Calculated results with some random noise added

approximate HSE06 hybrid DFT gives C_B–V_B in BN (No. 216) (remark: v_B(-3) may not be converged) a pair binding energy ((C_B-V_B)^{2-} from C_B^{+} + V_B^{3-}, energy released on pairing) of 2.56 eV.
approximate r2SCAN meta-GGA gives migration of the C_O–V_O pair in Al2O3 (No. 12) (θ-phase, q=-2) (remark: At the highest saddle the closed shell isn't the lowest electronic state) a [0 1 0] migration barrier of 4.02 eV.
approximate r2SCAN meta-GGA gives interstitial Li (Li_i) diffusion in SiO2 (No. 154) (α-quartz, q=+1) a [0 0 1] migration barrier of 0.15 eV.
approximate HSE06 hybrid DFT predicts that Be_In–C_P in zincblende InP has a pair binding energy ((Be_In-C_P)^{-} from Be_In^{-} + C_P^{-} + h⁺, energy released on pairing) of -0.04 eV.
approximate HSE06 hybrid DFT gives Zn on Si's site next to interstitial Cu in diamond cubic Si (Fd-3m) a (-/0) level relative to the valence band maximum of 0.26 eV.
approximate HSE06 hybrid DFT gives a defect pair of substitutional vanadium on the Si site and a Si monovacancy in 4H-SiC (remark: vanadium_Si–v_Si can rearrange into a lower defect) a (2-/-) level's depth below the conduction band minimum of 0.79 eV.
approximate HSE06 hybrid DFT gives N_P–S_P in zincblende GaP a pair binding energy (neutral defects, energy released on pairing) of 0.75 eV.
approximate HSE06 hybrid DFT predicts that Zr_Hf–O_i in m-HfO2 has a pair binding energy (n-type limit, EF = Ec, energy released on pairing) of -0.05 eV.
approximate HSE06 hybrid DFT predicts that Ti_Zr–O_i in baddeleyite (ZrO2) has a (0/+) level relative to the valence band maximum of 1.18 eV.
approximate HSE06 hybrid DFT predicts that Ge_Si–Mg_Si in β-Si3N4 (No. 176) has a pair binding energy (neutral defects, energy released on pairing) of -0.03 eV.
approximate HSE06 hybrid DFT predicts that Li_Mg–H_i in B1 MgO has a (2-/0) level relative to the valence band maximum of 6.03 eV.
approximate HSE06 hybrid DFT gives F_S–O_S in 2H-MoS2 a pair binding energy ((F_S-O_S)^{0} from F_S^{0} + O_S^{0}, energy released on pairing) of 0.36 eV.
approximate HSE06 hybrid DFT gives S on Ge's site next to interstitial O in diamond-cubic Ge (Fd-3m) (remark: at or just beyond a band edge in HSE06) a (-/0) level's depth below the conduction band minimum of 0.05 eV.
approximate HSE06 hybrid DFT gives O_As–Se_As in ZB GaAs (remark: the host may rearrange around O_As–Se_As(0)) a (0/2+) level's depth below the conduction band minimum of 0.52 eV.
approximate HSE06 hybrid DFT gives Al_Ga–F_N in alpha-GaN a pair binding energy (n-type limit, EF = Ec, energy released on pairing) of 0.11 eV.
approximate HSE06 hybrid DFT predicts that Li_Al–Si_Al in wurtzite AlN has a pair binding energy (EF = Ev + Eg/2, energy released on pairing) of 1.48 eV.
approximate r2SCAN meta-GGA predicts that Ge migration by the interstitial mechanism in ZnS (F-43m) (zinc-blende, charge +2) (remark: The lowest form's or the saddle's largest moves, in the smaller cell and then in HSE06, add up to over 0.8 Å, so HSE06's value is less sure) has an energy barrier for three-dimensional migration of 0.31 eV.
approximate HSE06 hybrid DFT gives Mg on Ga's site next to a vacancy of O in beta-Ga2O3 (C2/m) a (-/+) level relative to the valence band maximum of 3.15 eV.